Machine-learning estimates, not calculations

Crystal  System  Theory  Pair binding energy (positive if bound) for neutral defects [eV]
baddeleyite-type hafnia  Na–C defect pair (Na(Hf)–Cᵢ)  ML-predicted HSE06  7.51